Estimated by a model fitted to DFT

| Crystal | Space group | System | Method | Remark | Result |
|---|---|---|---|---|---|
| BeO | P63mc | interstitially diffusing P carrying total charge +5, wurtzite | ML-estimated HSE06 | - | migration enthalpy 3.65 eV |
| diamond | - | nearest-neighbor pair of an extra, interstitial Ni atom and In at a C site | estimated HSE06 | shallow levels aren't counted | 0/-1 charge-state transition energy above the VBM 3.51 eV |
| Si2N2O | Cmc21 | Li interstitial immediately neighbouring Al occupying one Si site | estimated HSE06 | shallow levels aren't counted | energy of the 0/-2 transition above the valence band top 5.83 eV |
| β-Ga2O3 | - | W_Ga–V_Ga complex carrying total charge -2 | ML-predicted r2SCAN | - | kinetic barrier to long-range diffusion 2.89 eV |